Estimates from a network trained on simulations for known or invented materials (not calculations)

ML-DFT (r2SCAN) run on La3YSn12 in No. 123 finished: universal elastic anisotropy (A_U) = 0.6
ML-DFT (r2SCAN) run on Ti7Mn4Al8Cu8Pd4W in No. 156 finished: universal elastic anisotropy (A_U) = 0.4
ML-DFT (r2SCAN) run on TbAgTa2O7 in No. 119 finished: universal elastic anisotropy (A_U) = 3
ML-DFT (r2SCAN) run on TiRu7S16 in No. 71 finished: universal elastic anisotropy (A_U) = 0.3
ML-DFT (r2SCAN) run on CaB12 in Fm-3m finished: universal elastic anisotropy (A_U) = 0.26
ML-DFT (r2SCAN) run on ZrPdPtAu in I-4m2 finished: universal elastic anisotropy (A_U) = 0.5
ML-r2SCAN+rVV10 run on Ca2ZnHfSe5 in No. 36 finished: universal elastic anisotropy (A_U) = 0.8
ML-DFT (r2SCAN) run on Ta4Nb4Cr in No. 139 finished: universal elastic anisotropy (A_U) = 0.27